Estimates for ideal, clean interfaces

* Cu(110) on top of SrCuAs(0001): ML-estimated r2SCAN+rVV10 (remark: this method failed a lab check: work of separation) work of separation 1.15 J/m²
* P6222 NbGe2(10-10) on R-3m AgScO2(01-12): ML-estimated r2SCAN+rVV10 (remark: this method failed a lab check: work of separation) work of separation 1.83 J/m²